orthorhombic Ba₂PdF₆(100) grown on Y₂Sn(110) (Fm-3m) | ML-r²SCAN+rVV10 with HSE06 band edges | VBO (Ba₂PdF₆ relative to Y₂Sn) -2.7 eV